To the reader: each result here is what a machine-learned model estimates the named functional would give, not a calculation or measurement. Some random noise has been added.

Evaluating the bulk-to-interface segregation energy for an interface between Pd and SiGe(001) containing the Na interstitial (remark: an idealized interface) with ML-estimated r2SCAN gives -2.3 eV.
The interface segregation energy for a single H interstitial at the TiSi2 (C54)/Ge(110) interface (remark: an idealized interface), according to ML-estimated r2SCAN, is about -0.75 eV.
The entry for substitutional Ge where WNi4 meets Si(001) (remark: an idealized interface) records the ML-estimated r2SCAN solute segregation energy (energy with the dopant at its preferred interface site less that with it in the semiconductor) as -0.26 eV.
In the ML-estimated r2SCAN description of an interstitial H atom in the interfacial region of Sn (white tin)/SiGe(110) (remark: an idealized interface), the interface segregation energy (referenced to the dopant inside the semiconductor, negative if the best interface site attracts it) is -1.08 eV.
